formula	space group	method	largest shear thickness coupling k2 [%]
orthorhombic Al₅O₃As₃	Pmm2, no. 25	ML-r2SCAN meta-GGA	4.4
hexagonal palladium(IV) oxide	P6₃mc, no. 186	ML-r2SCAN+rVV10 and r2SCAN	0.3
tetragonal RbCoO₂	I4̄2d, no. 122	ML-r2SCAN+U and HSE06	18.4
triclinic Mg₆Be₃Sb₄As₆	P1, no. 1	ML-r2SCAN meta-GGA	0.4
triclinic NiCrSF₅	P1, no. 1	ML-r2SCAN+U and HSE06	3.6
Sr2RuSi2O7	P-421m	ML-r2SCAN+U and HSE06	0.5
CsMg(CO3)F	P-62m	ML-r2SCAN meta-GGA	0.1
monoclinic Be₂Ge₂AsP₃	C2, no. 5	ML-r2SCAN meta-GGA	0.3
monoclinic MgCdS₂	Cm, no. 8	ML-r2SCAN meta-GGA	4.8
tetragonal Ga₄SnP₂Se	I4̄2m, no. 121	ML-r2SCAN+rVV10 and r2SCAN	1.2
hexagonal Ca₁₂Mg₁₁Ag₂F₅₂	P6̄2m, no. 189	ML-r2SCAN meta-GGA	1.9
triclinic Cu₂MnSiTeS₃	P1, no. 1	ML-r2SCAN meta-GGA	0.9
trigonal MgZn₃S₄	P3₁, no. 144	ML-r2SCAN and HSE06	1.5
tetragonal Li₄Pb₃O₈	P4̄2c, no. 112	ML-r2SCAN meta-GGA	0.9
Cu2ScGaTe4	I-4	ML-r2SCAN+rVV10 and r2SCAN	0.0
rhombohedral LaSc₃(AlO₃)₄	R3, no. 146	ML-r2SCAN meta-GGA	2.7
triclinic ZnCu₂Ge₃Se₇S	P1, no. 1	ML-r2SCAN meta-GGA	0.2
orthorhombic Cd₄Te₃S	Pmn2₁, no. 31	ML-r2SCAN+rVV10 and r2SCAN	1.5
monoclinic TiH₅C₂PO₃	Cc, no. 9	ML-r2SCAN+rVV10 and r2SCAN	4.5
triclinic Li₂NiZn₃Ga₂S₈	P1, no. 1	ML-r2SCAN meta-GGA	1.5
åkermanite-type Sr₂FeSi₂O₇	-	ML-r2SCAN+U and HSE06	0.4
tetragonal Ag₂CaTiS₄	I4̄, no. 82	ML-r2SCAN meta-GGA	13.2
monoclinic Be₂Si₂SbAs₃	C2, no. 5	ML-r2SCAN meta-GGA	0.4
orthorhombic Sr₂MgSb₂	Cmc2₁, no. 36	ML-r2SCAN+rVV10 and r2SCAN	12.3
orthorhombic Ni(O₂)₂F₂	Pca2₁, no. 29	ML-r2SCAN+rVV10 and HSE06	0.2
Cu2SnF8	I222	ML-r2SCAN and HSE06	0.3
orthorhombic Ag₂SiS₃	Imm2, no. 44	ML-r2SCAN meta-GGA	6.5
NaZn(HfO3)(OH)	Pc	ML-r2SCAN meta-GGA	3.3
HfCuNiF8	I222	ML-r2SCAN and HSE06	0.3
tetragonal ZnSc₂GeN₄	I4̄2m, no. 121	ML-r2SCAN meta-GGA	5.7
trigonal Ag₃Ra₂SbS₆	P3₁12, no. 151	ML-r2SCAN meta-GGA	1.6
LaMgAl11O19	P63mc	ML-r2SCAN meta-GGA	1.0